{"formula": "RbAtBr₂", "sg": "R3̄m, No. 166", "xc": "ML-HSE06", "predicted energy band gap [eV]": 2.61}
{"formula": "Sr₂BaO₃", "sg": "Immm, No. 71", "xc": "ML-G0W0 with spin-orbit coupling", "predicted energy band gap [eV]": 4.61}
{"formula": "Sn₁₈HgS₃₅", "sg": "P3m1, No. 156", "xc": "ML-HSE06", "predicted energy band gap [eV]": 0.66}
{"formula": "InCd₂LiS₄", "sg": "Pmn2₁, No. 31", "xc": "ML-DD-r2SCANH with spin-orbit coupling", "predicted energy band gap [eV]": 3.33}
{"formula": "Mg₃Ga₈Te₈At₁₅Au", "sg": "I4̄, No. 82", "xc": "ML-HSE06", "predicted energy band gap [eV]": 1.66}
{"formula": "lanthanum diarsenide (LaAs₂)", "sg": "I4₁22, No. 98", "xc": "ML-GW (G₀W₀@r2SCAN)", "predicted energy band gap [eV]": 0.85}
{"formula": "AlAcLi₂S₄", "sg": "P3₁21, No. 152", "xc": "ML-HSE06", "predicted energy band gap [eV]": 3.90}
{"formula": "Co₆CrSb₂F₂₇", "sg": "I4/mmm, No. 139", "xc": "ML-HSE06", "predicted energy band gap [eV]": 2.93}
{"formula": "F₂OAtCl", "sg": "Cmme, No. 67", "xc": "ML-HSE06", "predicted energy band gap [eV]": 3.33}
{"formula": "Ga₂MnF₈", "sg": "P6₃mc, No. 186", "xc": "ML-GW (G₀W₀@r2SCAN)", "predicted energy band gap [eV]": 6.70}
{"formula": "zirconium oxysulfide (ZrOS)", "sg": "P2₁3, No. 198", "xc": "ML-DD-RSH-CAM with spin-orbit coupling", "predicted energy band gap [eV]": 3.82}
{"formula": "Th₂Sr₆As₂O₁₅", "sg": "Cmc2₁, No. 36", "xc": "ML-HSE06", "predicted energy band gap [eV]": 4.75}
{"formula": "KBa2Ge3SbSe", "sg": "P21", "xc": "ML-HSE06", "predicted energy band gap [eV]": 1.40}
{"formula": "SrK₂CsCl₅", "sg": "Immm, No. 71", "xc": "ML-HSE06", "predicted energy band gap [eV]": 6.12}
{"formula": "Zn₁₆BeBa₇Sb₁₆", "sg": "C2/m, No. 12", "xc": "ML-HSEsol", "predicted energy band gap [eV]": 0.22}
{"formula": "Al₃InP₈Pb₈", "sg": "P2/c, No. 13", "xc": "ML-HSE06", "predicted energy band gap [eV]": 0.00}
{"formula": "IrNaCs₂H₆", "sg": "I4mm, No. 107", "xc": "ML-HSE06", "predicted energy band gap [eV]": 4.08}
{"formula": "Fe₃Zr₄CaI₂₂F₄", "sg": "C2, No. 5", "xc": "ML-HSE06", "predicted energy band gap [eV]": 1.61}
{"formula": "BiPaLi₈O₁₀", "sg": "R3̄, No. 148", "xc": "ML-DD-r2SCANH with spin-orbit coupling", "predicted energy band gap [eV]": 4.59}
{"formula": "Co₅Na₂O₁₀", "sg": "P1, No. 1", "xc": "ML-HSE06", "predicted energy band gap [eV]": 2.47}
{"formula": "BeMgLi₂Si₂", "sg": "F4̄3m, No. 216", "xc": "ML-HSE06", "predicted energy band gap [eV]": 0.00}
{"formula": "KS₄", "sg": "P2₁/c, No. 14", "xc": "ML-HSE06", "predicted energy band gap [eV]": 2.49}
{"formula": "RbCa2Mg3(P2O7)2Cl", "sg": "C2/c", "xc": "ML-HSE06", "predicted energy band gap [eV]": 7.00}
{"formula": "Pt₄Zr₃Ge₄", "sg": "Immm, No. 71", "xc": "ML-HSE06", "predicted energy band gap [eV]": 0.00}